Neural-network predictions for real and hypothetical materials (not first-principles results)

| Formula | Symmetry | System | Theory | Remark | Result |
|---|---|---|---|---|---|
| PbS | Fm-3m | F-for-S substitution, optimal growth conditions for forming the defect | ML-r2SCAN+rVV10 with HSE06 band edges | further charges may be stable | defect formation enthalpy with the Fermi energy at midgap 0.46 eV |
| NaGeSeS | P21 | - | ML-DFT-HSE06 | - | predicted E_g 2.34 eV |
| Pd2NbSc | R-3m | (10-14) facet | ML-RPBE | - | C adsorption energy (RPBE) 1.23 eV |
| LaAcLi12Sb6 | P1 | - | ML-DFT-r2SCAN | - | enthalpy of formation -0.89 eV per atom |
| Cs21Nd6O26 | I4/mmm | (110) surface | ML-DFT-r2SCAN | - | E_surf 0.35 J/m² |
| amorphous Al56Si33Y11 oxynitride with 22% N | - | - | an ML model of a learned potential | - | dens. 3.13 g cm⁻³ |
| NiSi64 | R-3m | H interstitial | an ML model of the study of a defect (r2SCAN, against HSE06's band edges) | further charges may be stable | defect formation energy for a midgap Fermi level, minimized over the allowed atomic chemical potentials 1.71 eV |
| Ag2TeSe2 | Cc | (201) facet | ML-r2SCAN+rVV10 | - | valence band maximum below the vacuum level 5.13 eV |